Surrogate-model predictions

Crystal & Space group & Case & Functional & Remark & Result \\
\hline
monoclinic HfO2 & - & extra Fe atom between lattice sites next to substitutional S on the O site & surrogate HSE06 & - & binding energy with the Fermi level at the conduction band's bottom 0.66 eV \\
theta-Al2O3 & C2/m & Y on the Al sublattice and one Se atom in place of a host O atom side by side & estimated HSE06 & shallow levels aren't counted & thermodynamic +4/+3 level above the valence band 0.21 eV \\
β-Ga2O3 & C2/m & complex of Ni at an interstitial site and one N atom in an interstitial position at nearest-neighbour separation & estimated HSE06 & - & energy released by the reaction N_i(-1) + Ni_i(0) → N_i–Ni_i(-1) 0.7 eV \\
crystalline InGaZnO4, with Ga and Zn ordered in rows & - & nearest-neighbor pair of a Na atom at an interstitial site and N on the O site & ML-HSE06 & - & fixed-charge binding energy for N_O(+4) + Na_i(+1) → N_O–Na_i(+5) -1.45 eV \\
GeO2 & - & 0 state of interstitial Co, α-quartz & ML-estimated HSE06 & - & long-range migration barrier 0.33 eV \\
Hf0.5Zr0.5O2 in hafnia's polar orthorhombic form, with Hf and Zr in alternate (001) planes & - & nearest-neighbour configuration of interstitial O and a single Ca atom replacing Hf & ML-estimated HSE06 & shallow levels aren't counted & charge transition level (-2/-4) below the conduction band minimum 3.02 eV \\
wurtzite GaN & - & Ca-on-Ga substitution and an interstitial Co atom on neighbouring sites & ML-HSE06 & - & neutral complex dissociation energy 3.51 eV \\
4H-SiC & - & first-neighbour pair formed by substitutional Nb on the C site and Cl on the C sublattice & surrogate HSE06 & - & binding energy (positive if they attract) (Cl_C(-1) + Nb_C(0) → Cl_C–Nb_C(-1)) 0.84 eV \\